tetragonal CaSr2BaSb2O (I4mm, No. 107) by ML-hybrid DFT (HSE06) => estimated minimum direct band gap with spin-orbit coupling 1.13 eV
C21H15BrO2Se (P-1) by ML-r²SCAN with spin–orbit coupling => VB spin-splitting coefficient α 0.0000 eV Å
orthorhombic Y8Ge2In (Pnma, No. 62) by ML-DFT (r2SCAN) => ε″(633 nm) 16.9
monoclinic Al5Yb7Ge8 (C2/m, No. 12) by ML-DFT (r2SCAN) => reflectance at the local minimum of the reflection spectrum 42.5 %
tetragonal AlZnBi2Mg (P4mm, No. 99) by ML-DFT (r2SCAN) => lightness (L*) 81.2
monoclinic ZnNi2MoP3 (P21/m, No. 11) by ML-r²SCAN+rVV10 => density of states at the Fermi level 0.338 per eV per atom
trigonal Na2SiTeO6 (P-31c, No. 163) by ML-r²SCAN shifted to the HSE06 gap => ideal solar cell efficiency for a 0.5 μm thick absorber with direct absorption only 0.0 %
Si14H10CdO6S2 (C2) by ML-r²SCAN+rVV10 => estimated direct gap Eg^dir 2.66 eV
triclinic H28C22S5N4 (P-1, No. 2) by ML-r²SCAN+rVV10 => energy offset between the first and second valence bands 0.065 eV
CdP2 (Pna21), Si on P's site by ML-r²SCAN, against HSE06's band edges => deepest defect level measured from the nearest band edge 0.67 eV
orthorhombic RuAlSi2 (Pbam, No. 55) by ML-DFT (r2SCAN) => ε2^inter(1 eV) 12.9
tetragonal Nb6HNi (P4122, No. 91) by ML-DFT (r2SCAN) => stiffness coefficient c12 138 GPa
orthorhombic MnLaO (Cmcm, No. 63) by ML-DFT (r2SCAN) => Poisson ratio 0.266
orthorhombic Ce2SrO4 (Cmcm, No. 63) by ML-DFT (r2SCAN) => unsigned degree of spin polarisation at EF 49.5 %
triclinic Cu3Cd5Np3O14 (P-1, No. 2) by ML-DFT (r2SCAN) => energetic preference for ferromagnetism over the lowest-lying alternative ordering -4 meV per magnetic atom
orthorhombic Nb2TaLi3I6 (P222, No. 16) by ML-r²SCAN+rVV10 => Young's modulus of elasticity 46.1 GPa